La2Ca3Pd2 [Cmmm] by ML-DFT (r2SCAN) → imaginary part of the dielectric constant due to interband transitions at 2 eV 11.1